Predictions of a model fitted to DFT for materials that may not exist (not first-principles results):

With ML-r2SCAN+rVV10, we obtain for LiCsTeCl$_6$ (P312) a hole effective mass of 17.7 m_0.
Calculations on Ni on Ga's site in AgGaSiS4 (I-4) with ML-r2SCAN with HSE06 band edges (remark: further charges may be stable) yield a (0/-) CTL above the VBM of 1.20 eV.
Calculations on the β-Ga$_2$O$_3$(100)/ZrW$_2$ interface with ML-r2SCAN with HSE06 band edges (remark: this method failed a lab check) yield a Schottky barrier to the conduction band of 0.23 eV.
With ML-r2SCAN+rVV10 with HSE06 band edges, we obtain for Pm-3m YMg(110) on F-43m TiNiSn(110) (remark: this method failed a lab check) a Schottky barrier to the conduction band of 0.05 eV.